Values estimated by a neural network for real and hypothetical materials (not first-principles results).

crystal  space group  case  method  remark  result
GaIn2MnO6  P-6m2  -  ML-r2SCAN+U and HSE06  -  static dielectric constant 14.1
BaAg2Te2  P-3m1  (0001) facet  ML-r²SCAN  -  ionization energy 5.17 eV
BiCuAg2Te4  I-42m  neutral vacant tellurium site, Te-rich  ML-r2SCAN+rVV10  -  formation energy 0.88 eV
amorphous Ti0.7Al0.3O1.13N0.48 on monolayer MoTe2  -  -  ML-r2SCAN with hybrid band edges  a learned potential made the glass; this method failed a lab check  electron barrier 0.08 eV
V4Mn2Ta2Si5  Imm2  -  ML-r²SCAN  -  plasma frequency 1.79 eV
Sr2NiAl3  Cm  (010) surface  ML-r²SCAN  -  work function 3.17 eV
Al2CuV  P42/mnm  -  ML-r²SCAN  -  predicted band gap 0.00 eV
CoPrO3  Pnma  -  ML-r2SCAN+U  without LO-TO splitting  highest zone-center phonon 659 cm⁻¹
β-Ga2O3/β-Al0.5In0.5GaO3 on β-Al0.5Ga1.5O3(001)  -  -  an ML model of a dielectric-dependent hybrid + SOC  this method failed a lab check  hole barrier from the first layer into the second -0.29 eV
CaP2W8Se10O16  Fddd  -  ML-r2SCAN+U  -  electron effective mass 0.94 electron masses
GaRhCa  Pnma  -  ML-r²SCAN  -  shear modulus 29.2 GPa
GaZn2NaSe4  Pnn2  -  ML-r2SCAN+rVV10  -  formation energy -0.88 eV per atom
tetragonal tantalum dioxide (100)/hexagonal zinc oxide (11-20) interface  -  -  ML-r2SCAN+rVV10  this method failed a lab check  work of separation 1.75 J/m²
Li2CN2  R-3  (40-41) facet  ML-r²SCAN  -  ionization energy 4.98 eV
WGa5  P6322  (21-30) surface  ML-r²SCAN  -  surface energy 1.21 J/m²
Al3W5  I4/mcm  aluminum–tungsten anti-site defect pair, charge: 0  ML-r²SCAN  -  energy to exchange two nearby atoms 0.99 eV